Machine-learning estimates, not calculations

Task: estimate the surrogate DFT-HSE06 result for the Be(Cu)–Sc(Cu) center in cuprite (red copper oxide).
Answer: complex binding energy for Fermi energy at the conduction band edge (energy released on pairing) -0.15 eV

Q: What does ML-estimated DFT-HSE06 give for Mg on B's site next to interstitial Cu in BN in F-43m?
A: The complex binding energy for Fermi energy at the conduction band edge (energy released on pairing) is 0.32 eV.

Q: What does surrogate DFT-HSE06 give for the B(C)–Li(i) center in cubic diamond (carbon)?
A: The complex binding energy for B(C)^- + Li(i)^+ → (B(C)–Li(i))^0 (energy released on pairing) is 1.53 eV.

Q: What does estimated DFT-HSE06 give for Cd on Hf's site next to interstitial C in HfZrO4 in Pc (an ordered alloy)?
A: The complex binding energy for Cd(Hf)^0 + C(i)^4+ → (Cd(Hf)–C(i))^4+ (energy released on pairing) is 1.15 eV.